Learned estimates of DFT results for known or invented materials.

Calculations on Mo2WGaCuO8 (No. 36) with ML-r2SCAN meta-GGA yield a cohesive energy Ec including the spin-orbit interaction of 5.58 eV/atom. Calculations on Sr2MgRh6Se8O4 (P-3) with ML-r2SCAN+rVV10 yield a cohesive energy Ec including the spin-orbit interaction of 4.64 eV/atom. With ML-r2SCAN meta-GGA, we obtain for Sc4PCTe2 (No. 10) a cohesive energy Ec including the spin-orbit interaction of 5.18 eV/atom. Calculations on MgLa2Sb4 (No. 115) with ML-r2SCAN+rVV10 yield a cohesive energy Ec including the spin-orbit interaction of 3.98 eV/atom. With ML-r2SCAN meta-GGA, we obtain for Cu5Co3 (No. 65) a cohesive energy Ec including the spin-orbit interaction of 4.11 eV/atom. With ML-r2SCAN meta-GGA, we obtain for RuGa13Zn4Mg3Ba2 (No. 115) a cohesive energy Ec including the spin-orbit interaction of 2.69 eV/atom. With ML-r2SCAN meta-GGA, we obtain for Sn3GaPt4Sr2 (No. 115) a cohesive energy Ec including the spin-orbit interaction of 4.43 eV/atom. With ML-r2SCAN meta-GGA, we obtain for Y7Au2Se2 (Imm2) a cohesive energy Ec including the spin-orbit interaction of 4.77 eV/atom. Calculations on Ir7Y4Ge6 (No. 229) with ML-r2SCAN meta-GGA yield a cohesive energy Ec including the spin-orbit interaction of 5.84 eV/atom. With ML-r2SCAN meta-GGA, we obtain for Pd15TaMg4 (No. 123) a cohesive energy Ec including the spin-orbit interaction of 4.31 eV/atom. Calculations on TlRbPb2Cl6 (R3) with ML-r2SCAN+rVV10 yield a cohesive energy Ec including the spin-orbit interaction of 2.87 eV/atom. With ML-r2SCAN meta-GGA, we obtain for RuMg2 (No. 63) a cohesive energy Ec including the spin-orbit interaction of 3.22 eV/atom. Calculations on NH5IrSiO4F (No. 62) with ML-r2SCAN+rVV10 yield a cohesive energy Ec including the spin-orbit interaction of 4.44 eV/atom. Calculations on Cu2Pd2RhHfSi2 (No. 115) with ML-r2SCAN meta-GGA yield a cohesive energy Ec including the spin-orbit interaction of 5.08 eV/atom. With ML-r2SCAN meta-GGA, we obtain for Ca3Pt4In2 (C2/m) a cohesive energy Ec including the spin-orbit interaction of 4.31 eV/atom. With ML-r2SCAN+rVV10, we obtain for Rb2TiPbSe3S (Imma) a cohesive energy Ec including the spin-orbit interaction of 3.68 eV/atom. Calculations on RhPd3FeZr3 (No. 123) with ML-r2SCAN meta-GGA yield a cohesive energy Ec including the spin-orbit interaction of 5.50 eV/atom. With ML-r2SCAN meta-GGA, we obtain for AgCr3MnS8 (No. 8) a cohesive energy Ec including the spin-orbit interaction of 3.85 eV/atom. Calculations on In4Mg3Ca (No. 123) with ML-r2SCAN meta-GGA yield a cohesive energy Ec including the spin-orbit interaction of 2.30 eV/atom. Calculations on CdTlP (No. 62) with ML-r2SCAN+rVV10 yield a cohesive energy Ec including the spin-orbit interaction of 2.36 eV/atom. With ML-r2SCAN meta-GGA, we obtain for Sn3CoSc3 (No. 12) a cohesive energy Ec including the spin-orbit interaction of 4.24 eV/atom. With ML-r2SCAN meta-GGA, we obtain for Ru9Ir3Ta8Ho4 (No. 146) a cohesive energy Ec including the spin-orbit interaction of 6.88 eV/atom. With ML-r2SCAN+rVV10, we obtain for ordered Mg0.4Zn0.6Se (No. 119) a cohesive energy Ec including the spin-orbit interaction of 3.22 eV/atom. With ML-r2SCAN meta-GGA, we obtain for BiAu3 (No. 63) a cohesive energy Ec including the spin-orbit interaction of 3.03 eV/atom.